Estimated by a model fitted to DFT

Calculations on the P4/mbm V₃B₂(110)/Pm3̄m KMgF₃(100) interface with surrogate r2SCAN+rVV10 (remark: this method failed a lab check: work of separation) yield a work of separation of 0.99 J/m².
Calculations on the P6̄m2 WC(101̄1)/R3̄m Ge₄As₂Te₇(0001) interface with surrogate r2SCAN+rVV10 (remark: this method failed a lab check: work of separation) yield a work of separation of 1.7 J/m².